Predictions of a model fitted to DFT for real and hypothetical materials (not calculations)

Task: estimate the ML-r²SCAN+rVV10 result for amorphous Si0.5Sr0.38B0.12O1.56 (remark: a learned potential made the glass).
Answer: ρ 3.29 g/cm³

Task: estimate the ML-r²SCAN+rVV10 result for C12H11Au3Br3Ru (space group P-1, No. 2).
Answer: predicted band gap E_g 0.92 eV

Q: What does ML-HSE give for a bromine dopant on an oxygen site in SnGeO4 (space group I41md, No. 109) (remark: further charges may be stable)?
A: The (0/1+) level relative to the valence band maximum is 3.06 eV.

Task: estimate the ML-r²SCAN+rVV10 with HSE06 band edges result for a Pt(100) contact to BiOBr monolayer (remark: this method failed a lab check).
Answer: Schottky barrier to the conduction band -0.15 eV

Q: What does ML-r²SCAN give for amorphous Si66La19Sr11Y4 oxynitride with 15% N (remark: a learned potential made the glass)?
A: The ΔE_f is -2.87 eV/atom.

Task: estimate the ML-r²SCAN+U and HSE06 result for Fe10CaO16 (space group C2221, No. 20).
Answer: optical dielectric constant 5.30

Task: estimate the ML-r²SCAN result for Zn15Cu2Zr2 (space group R-3m, No. 166).
Answer: bulk modulus B_0 117 GPa

Task: estimate the ML-r²SCAN+rVV10 with HSE06 band edges result for Dy on Cd's site in Cd3SeS2 (space group Fdd2) (in the growth that favours it most) (remark: further charges may be stable).
Answer: midgap formation energy 0.45 eV

Q: What does an ML model of a dielectric-dependent hybrid+SOC give for Na0.5Ag0.5NbO3/AgTaO3 grown on La0.5Bi0.5ScO3(001) (remark: this method failed a lab check)?
A: The ΔE_c (AgTaO3 relative to Na0.5Ag0.5NbO3) is 0.63 eV.

Q: What does ML-r²SCAN give for a neutral carbon vacancy in C19H16O (space group Cc, No. 9) (C-rich)?
A: The ΔE_f is 0.19 eV.

Task: estimate the ML-HSE result for TaCl4F (space group I-4).
Answer: predicted band gap E_g 4.35 eV

Task: estimate the ML-r²SCAN+rVV10 result for CdCsTe3As2P (space group Cmcm, No. 63).
Answer: direction-averaged phonon thermal conductivity of the isotopically pure crystal at 300 K from the Boltzmann transport equation with r2SCAN 0.50 W m-1 K-1

Task: estimate the ML-r²SCAN+rVV10 result for a two-layer Nb3TeI7 slab (remark: this method failed a lab check).
Answer: W_sep 0.259 J/m²

Q: What does ML-r²SCAN give for a W3Tc/a-HfO2 stack (remark: a learned potential made the glass)?
A: The unrelaxed work of separation is 2.86 J/m².

Task: estimate the ML-r²SCAN+rVV10 result for Tl(0001) (P63/mmc) on Ga2O3(100) (C2/m) (remark: this method failed a lab check).
Answer: ideal work of separation 0.51 J/m²

Q: What does ML-r²SCAN and r²SCAN+rVV10 give for ZrGeSe4S (space group I-4m2, No. 119)?
A: The optical dielectric constant is 9.3.